Estimates for ideal, clean interfaces

{"formula": "R-3m SrCN2(11-20)/F-43m GaAs(110) interface", "xc": "ML-predicted r2SCAN+rVV10", "ideal work of separation [J m⁻²]": 0.8}
{"formula": "Pm-3m HfIr3(111) on Fm-3m Al(110)", "xc": "ML-predicted r2SCAN+rVV10", "ideal work of separation [J m⁻²]": 4}
{"formula": "P63/mmc Nd(0001) on P21212 Pd7Se4(110)", "xc": "ML-predicted r2SCAN+rVV10", "ideal work of separation [J m⁻²]": 3.1}
{"formula": "R-3m Sb2Te2Se(0001)/R-3m KYS2(0001) interface", "xc": "ML-predicted r2SCAN+rVV10", "ideal work of separation [J m⁻²]": 0.2}
{"formula": "P63/m Nb3Se4(11-20) on P63/mmc Hf3Al3C5(0001)", "xc": "ML-predicted r2SCAN+rVV10", "ideal work of separation [J m⁻²]": 1.5}
{"formula": "Pm-3m ZrRu(111) on Pm-3m PdCu3(111)", "xc": "ML-predicted r2SCAN+rVV10", "ideal work of separation [J m⁻²]": 3.8}
{"formula": "AgMg(110) in contact with BaF2(111)", "xc": "ML-predicted r2SCAN+rVV10", "remark": "this method failed a lab check: a work of adhesion's change between two substrates", "ideal work of separation [J m⁻²]": 0.5}
{"formula": "P-3m1 TiTe2(0001)/Pm-3m HoRh(111) interface", "xc": "ML-predicted r2SCAN+rVV10", "ideal work of separation [J m⁻²]": 1.6}
{"formula": "Immm Nb3B4(101)/C2/m TiO(001) interface", "xc": "ML-predicted r2SCAN+rVV10", "ideal work of separation [J m⁻²]": 3.3}
{"formula": "Pt3Sn(111) in contact with CaCO3(10−14)", "xc": "ML-predicted r2SCAN+rVV10", "remark": "this method failed a lab check: a work of adhesion's change between two substrates", "ideal work of separation [J m⁻²]": 0.7}
{"formula": "P63mc GaN(10-10)/Fm-3m SnF3(111) interface", "xc": "ML-predicted r2SCAN+rVV10", "ideal work of separation [J m⁻²]": 1}
{"formula": "P63/mmc Ru(0001)/Pn-3m SiC2N4(110) interface", "xc": "ML-predicted r2SCAN+rVV10", "remark": "this method failed a lab check: work of separation", "ideal work of separation [J m⁻²]": 0.9}
{"formula": "TiN(001) on ScPO4(100) (zircon structure)", "xc": "ML-predicted r2SCAN+rVV10", "remark": "this method failed a lab check: a work of adhesion's change between two substrates", "ideal work of separation [J m⁻²]": 0.8}
{"formula": "C2/c Ta2O5(100)/Fm-3m Rb2O(111) interface", "xc": "ML-predicted r2SCAN+rVV10", "ideal work of separation [J m⁻²]": 0.6}
{"formula": "Fd-3m Co3O4(110)/Fm-3m CaF2(110) interface", "xc": "ML-predicted r2SCAN+rVV10", "ideal work of separation [J m⁻²]": 1.2}
{"formula": "Sr(001) in contact with Ta-ended ε-TaN-structured TaN(0001)", "xc": "ML-predicted r2SCAN+rVV10", "remark": "this method has passed no lab check, and failed one on pairs that react", "ideal work of separation [J m⁻²]": 2.6}